Output of a DFT surrogate for possibly hypothetical materials.

film of Lu₃Si₅ on c-BN(001) by ML-r2SCAN with HSE06 band edges (remark: this method failed a lab check) => Schottky barrier height for electrons 3.32 eV